Estimates, from a fitted model

Table. ML-estimated melting point [kelvins].
K0.4Cs0.6Cl | 892
ClO7Sb5 | 936
AsCl5 | 248
Cd0.82Mg0.18CO3 | 1249
CdI3K | 640
Bi2Se9Si2Tl4 | 889
BaGaRbSe3 | 1179
F4LaLi (space group I4_1/a) | 1176
Br2O | 321
AgF3Mn (space group Pm-3m) | 1042
Cl4NaRu | 595
EuGe2 | 1318
Pt7Ta4Sn3S24 | 1327
NaGeSeN | 1043
Co4InTm | 1542
Pb0.44Zn0.56F2 | 987